Learned estimates of DFT results for possibly hypothetical materials

| formula | space group | method | interband contribution to ε2 at 0.75 eV |
|---|---|---|---|
| ordered SrMg₀.₅Cd₀.₅Sb₂ | I4̄m2, no. 119 | ML-r²SCAN+rVV10 | 7.4 |
| Ba2Mg6NiZn | Fm-3m | ML-DFT-r2SCAN | 20.1 |
| Ca-Al-In compound CaAl₂In₂ | P4/nmm, no. 129 | ML-DFT-r2SCAN | 22.7 |
| Mo-Mn-Fe compound Mo₂MnFe₃ | P6₃/mmc, no. 194 | ML-DFT-r2SCAN | 76 |
| Hf₁₁GeP₁₄O₇ | Amm2, no. 38 | ML-DFT-r2SCAN | 7.6 |
| Zr-Sc-Cu-Ru compound Zr₄ScCu₄Ru₃ | C2/m, no. 12 | ML-DFT-r2SCAN | 46.6 |
| La-Ni-Zn compound LaNi₂Zn₄ | P4₂/mnm, no. 136 | ML-DFT-r2SCAN | 45.1 |
| zirconium tantalum nitride ZrTa₂N₄ | Cmcm, no. 63 | ML-DFT-r2SCAN | 19.2 |
| titanium ruthenium gallium boride Ti₂Ru₅GaB₂ | I4mm, no. 107 | ML-DFT-r2SCAN | 29.4 |
| Y₆SiSn₂ | Immm, no. 71 | ML-DFT-r2SCAN | 28.3 |
| strontium calcium indium germanide Sr₂CaInGe | Pmm2, no. 25 | ML-r²SCAN+rVV10 | 8.1 |
| CaHfTi₆BiP₃ | P3̄m1, no. 164 | ML-DFT-r2SCAN | 41.5 |